Properties predicted by machine learning for possibly hypothetical materials:

[ML-r²SCAN] Rb2Li2SiO4 (space group P-1): electronic polarisability = 10.8 Å³ per formula unit
[ML-r²SCAN+rVV10] Ag₃PSe₄(110) (Pmn2₁)/Cu₂CdSiS₄(010) (Pmn2₁) interface: interface dipole = -0.03 eV
[ML-r²SCAN+rVV10] In₂O₂ (space group No. 189), temperature: 300 K: isochoric heat capacity = 2.04 MJ/(m³ K)
[ML-r²SCAN+rVV10] CuAu(101) on SrO(001) (rock salt structure): spacing = 2.61 Å
[ML-r²SCAN] Y2Sc3NbPt3Au3 (space group P4mm): interband ε2 (5 eV) = 10.1
[ML-r²SCAN+rVV10] CrW2Te2Se4 (space group P3m1): spin polarisation of current = 0 %
[ML-r²SCAN] GdGa3 (space group Pm-3m): elastic constant (C12) = 42 GPa
[ML-r²SCAN+U] SrCrF₅ (space group No. 15): Curie Weiss temperature = -13 K
[ML-r²SCAN+rVV10 and r²SCAN] PHF₂ (space group No. 19): highest polar longitudinal frequency = 2528 cm-1
[ML-r²SCAN] SrCa3LaPd15 (space group I-42d): longitudinal sound speed = 4.22 km/s
[ML-r²SCAN] Cu₂Mn₃Pd (space group No. 166): spin polarisation at Fermi level = -7 %
[ML-r²SCAN] K₂AsOF₅ (space group No. 107): hole density of states mass = 12.5 m_e
[ML-HSE] YInO₃ (space group No. 74), (121)-oriented surface, from the bulk band edges: electron affinity = 3.06 eV
[ML-r²SCAN] Zn5Si2Ni3Au (space group F-43m): net magnetic moment = 0.000 μB/atom
[ML-r²SCAN with HSE06's shift] melt-quenched amorphous Hf₁₉Ta₁₀.₂Ba₃.₆O₆₇.₂ (remark: a learned potential made the glass; this method failed a lab check): refractive index at 633 nm = 2.052
[ML-r²SCAN+rVV10 shifted to the HSE06 gap] Si₆SnGeTe₈ (space group No. 70): estimated onset above band gap = 0.204 eV
[ML-r²SCAN+U and HSE06] ZnMo2O5 (space group Cmcm): birefringence = 0.285
[ML-r²SCAN] Ba2MgPtIn6 (space group Pmm2): cohesive energy = 3.13 eV/atom
[ML-r²SCAN] MgTi₃Fe₄ (space group No. 47): bulk over shear modulus = 1.84
[ML-r²SCAN+rVV10 shifted to the HSE06 gap] Ti₃Br₂Cl₄ (space group No. 156): refractive index at 589 nm (along c) = 2.06
[ML-r²SCAN with spin–orbit coupling] CaYSbO₅ (space group No. 15): r2SCAN gap with the coupling = 3.67 eV
[ML-r²SCAN+U and HSE06] Mn₂BiAsO₆ (space group No. 14): strongest infrared line's intensity = 990 km/mol
[ML-r²SCAN] Fe₅In (space group No. 65): resistivity times mean free path along best axis = 9.3 ×10⁻¹⁶ Ω m²
[ML-r²SCAN] La₂SiPtCN₂O₆ (space group No. 143): mean phonon frequency = 454 cm-1
[ML-r²SCAN+U] PaV₂F₆ (space group No. 162): vibrational free energy (50 K) = 45.3 meV/atom
[ML-r²SCAN] Ti₁₃Al₄GaN₃ (space group No. 129): interband ε2 (1.25 eV) = 27.2
[ML-r²SCAN shifted to the HSE06 gap] KLi₇Ag₈Ge₄O₁₆ (space group No. 12): efficiency of an ideal solar cell 0.5 μm thick by direct absorption = 2.3 %
[ML-r²SCAN] Nb₂RuIrAu₂ (space group No. 10): interband ε2 (2 eV) = 30.7
[ML-r²SCAN+rVV10 with HSE06 band edges] TeO₂(101) (P4₁2₁2) on an Al₂O₃(0001) (R3̄c) substrate, coincidence cell 2: conduction offset (film less substrate) = -3.93 eV
[ML-r²SCAN+U] Co4Nb2O9 (space group Pm): bulk over shear modulus = 2.71
[ML-r²SCAN] Fe₂Co₃Ni₇Pt₂ (space group No. 12): interband ε2 (1.25 eV) = 36.8
[ML-HSE] AlScMo₂O₈ (space group No. 13): electronic polarisability = 18.0 Å³ per formula unit